Machine-learning estimates, not calculations

estimated HSE06 predicts that a complex of Ga on the N site and an extra, interstitial Mn atom in wurtzite AlN (P63mc) (remark: shallow levels aren't counted) has a +2/+1 level relative to the VBM of 2.09 eV.
estimated r2SCAN predicts that vacancy-mediated In diffusion in SiC (F-43m) (3C, on Si's site, paired with a vacancy of Si, charge +3) has a rate-limiting migration barrier of 5.57 eV.
surrogate HSE06 predicts that a single B atom replacing Be with Si substituting for Be as its nearest neighbour in wurtzite BeO has a complex binding energy with E_F at mid-gap of -1.36 eV.
ML-HSE06 gives the nearest-neighbour configuration of Zr at a site normally held by La and Ba substituting for La in hexagonal La2O3 a binding energy (positive if they attract) (Ba_La(-1) + Zr_La(0) → Ba_La–Zr_La(-1)) of 0.28 eV.
estimated HSE06 gives one Ba atom in place of a host In atom and an interstitial Fe atom side by side in c-In2O3 (remark: shallow levels aren't counted) a depth of the +3/+2 level below the CBM of 2.47 eV.
ML-predicted r2SCAN predicts that beryllium hopping via vacancies in NiSi (Pnma) (orthorhombic, on Si's site, paired with a vacancy of Si) has a migration energy of 1.22 eV.
estimated HSE06 gives Fe at a site normally held by Hf directly beside the B_Hf substitutional defect in monoclinic HfO2 a reaction energy gain for B_Hf(-1) + Fe_Hf(-2) → B_Hf–Fe_Hf(-3) of 0.02 eV.
surrogate HSE06 predicts that the nearest-neighbour pair of C substituting for Al and F substituting for O in rhombohedral LaAlO3 has a binding energy (positive if they attract) (between neutral defects) of 1.78 eV.
ML-estimated HSE06 gives the Ni_i defect in the first coordination shell of a single In atom replacing Zn in zinc-blende ZnS (F-43m) a E_B (neutral) of 0.22 eV.
ML-estimated HSE06 gives Br in interstitial configuration in charge state +1 in SiO2 (α-quartz) a migration barrier of 0.44 eV.
ML-HSE06 predicts that a complex of Cu on the Ga site and Nb on the Ga site in zinc-blende GaAs has an energy released by the reaction Cu_Ga(-1) + Nb_Ga(+2) → Cu_Ga–Nb_Ga(+1) of 0.67 eV.
estimated r2SCAN gives vacancy-mediated S_Mo (V_Mo partner) in Mo (Im-3m) (bcc) a rate-limiting migration barrier of 1.42 eV.
estimated HSE06 gives Al on interstitial sites with charge +1 in ZrO2 (tetragonal) a migration barrier of 1.7 eV.
surrogate HSE06 gives a nearest-neighbor pair of a Ni atom at an interstitial site and a Mn_i interstitial in silicon a binding energy, neutral complex from neutral partners of 0.34 eV.
ML-HSE06 gives silicon replacing an yttrium atom beside gallium on the yttrium site in cubic Y2O3 (Ia-3) (remark: shallow levels aren't counted) a transition level above valence band (+1/-1) of 4.63 eV.
ML-estimated HSE06 gives a Li_Zr substitution next to substitutional Sr on the Hf sublattice in Hf0.5Zr0.5O2 in hafnia's polar orthorhombic form, with Hf and Zr in alternate (001) planes (remark: shallow levels aren't counted) an energy of the 0/-1 transition above the valence band top of 1.09 eV.
ML-HSE06 predicts that Be on the Cd site paired with In substituting for Cd in zinc-blende CdTe (F-43m) has a binding energy (Fermi level at the conduction band's bottom) of 0.07 eV.
estimated HSE06 gives C on O's site next to Na on Mg's site in B1 MgO (remark: shallow levels aren't counted) a transition level above valence band (-1/-2) of 4.14 eV.
ML-estimated HSE06 predicts that a complex of a Zr_In substitution and a vacancy on the O site in InGaZnO4 (P2/m) (an ordered alloy) has a neutral complex dissociation energy of -0.33 eV.
ML-estimated HSE06 gives C at an O site next to an extra, interstitial Cu atom in rutile SnO2 an energy released by the reaction C_O(+2) + Cu_i(+1) → C_O–Cu_i(+3) of 0.01 eV.
ML-estimated HSE06 predicts that a complex of the Li interstitial and substitutional B on the Zn site at nearest-neighbour separation in zincite (ZnO) has a binding energy (positive if they attract) (Fermi level at the valence band's top) of -0.22 eV.
ML-predicted HSE06 gives B in place of one C atom paired with Zn at a C site in cubic diamond (C) (remark: shallow levels aren't counted) a position of the +1/0 level above the VBM of 0.58 eV.
ML-estimated r2SCAN predicts that interstitially diffusing B in the +1 charge state in HfSiO4 (I41/amd) (zircon-type) has a migration barrier of 1.18 eV.
ML-r2SCAN predicts that Cr(i)(+2) in ZnSe (F-43m) (zinc-blende) has a migration barrier of 0.78 eV.
estimated HSE06 gives Sc on W's site next to interstitial H in 2H-WSe2 a pair binding energy (Sc_W(-2) + H_i(+1) → Sc_W–H_i(-1)) of 1.16 eV.
ML-HSE06 predicts that a Be_Ge substitution paired with an Y_Ge substitution in alpha-quartz GeO2 (P3121) has a binding energy for Be_Ge(0) + Y_Ge(0) → Be_Ge–Y_Ge(0) of 2.2 eV.
estimated HSE06 gives an interstitial F atom as a nearest neighbour of Be substituting for B in bulk hexagonal BN a binding energy (positive if they attract) (Fermi level at the valence band's top) of 1.57 eV.
ML-HSE06 gives Li on the Ce sublattice with the Hf-on-Ce substitution as its nearest neighbour in fluorite CeO2 a pair binding energy for a Fermi level at mid-gap of 0.34 eV.
ML-predicted HSE06 predicts that a copper interstitial beside an Al_Ge substitution in α-Ge has a binding energy of the neutral pair of 1.17 eV.
estimated HSE06 gives the Te_P-Y_Ga complex in cubic GaP a binding energy (positive if they attract) (between neutral defects) of -0.01 eV.
ML-predicted r2SCAN gives the +5 state of mobile interstitial Ta in bulk 2H-MoS2 a migration barrier of 1.53 eV.
ML-predicted HSE06 predicts that a complex of germanium on the indium site and phosphorus at an indium site in zinc-blende InP has an energy gain upon Ge_In(+1) + P_In(+1) → Ge_In–P_In(+2) of -0.19 eV.